Throughout this document, values are a machine-learned model's estimates of what the named functional would produce, not calculations or measurements. Some random noise has been added.

Modelling Ge substituting for Si where In meets Si(110) (remark: an idealized interface) with ML-r2SCAN, one finds that the energy of segregation (dopant at the optimal interface site minus dopant in the semiconductor) is 0.2 eV.
The entry for the Pb/SiGe(110) heterointerface hosting Ga at a site normally held by Si (remark: an idealized interface) records the ML-r2SCAN dopant segregation energy (best interface site relative to the semiconductor interior, negative if the interface is preferred) as -0.3 eV.
Our ML-HSE06 estimate of the binding energy (positive if they attract) (between neutral defects) for the complex formed by Se replacing O and interstitial Au in cubic In<sub>2</sub>O<sub>3</sub> is -0.3 eV.
With the ML-r2SCAN functional, the segregation energy (final minus initial energy as the dopant leaves the semiconductor interior for the best interface site) for a substitutional Ga atom at the interface of YAu on Si(110) (remark: an idealized interface) works out to -1.1 eV.
System: a pair made of a sulfur atom occupying a silicon lattice site and a copper interstitial defect in zinc-blende Si0.5Ge0.5 (compositionally ordered alloy); functional: ML-HSE06; binding energy (positive if they attract) (between neutral defects): 1.0 eV.
According to ML-HSE06, the binding energy (drop in energy from two distant neutral defects to one neutral pair) for the Nb-on-Mo substitution and Sb at a site normally held by S in adjacent positions in the ML MoS2 lattice equals 0.2 eV.
According to ML-HSE06, the association energy (positive = bound) for neutral pair from neutral constituents for Bi on Si's site next to vanadium on Si's site in diamond cubic Si (Fd-3m) equals about 1.1 eV.
Q: What is the ML-HSE06 binding energy (neutral defects, > 0 is attractive) for the Ag(Hf)–In(Hf) complex in monoclinic hafnium(IV) oxide? A: 0.1 eV.
ML-HSE06 puts the association energy (isolated defects minus complex) for neutral defects for the (Se$_{\mathrm{O}}$ + Cl$_{\mathrm{i}}$) complex in rutile tin(IV) oxide at about 0.7 eV.
The ML-r²SCAN+rVV10 value of the relaxed work of separation (cost per unit area of detaching the film, with the impurity on the more favourable face) for the Sn(100)/VC(001) boundary decorated with Al impurities at 3.9e14 cm⁻² (remark: this method has passed no lab check, and failed one on pairs that react) is about 1.4 J/m^2.
In this work, the binding energy (positive if they attract) (between neutral defects) for the Mg–Ni complex (Mg_Ti–Ni_Ti) in rutile (titanium dioxide) at the ML-HSE06 level is about 0.6 eV.
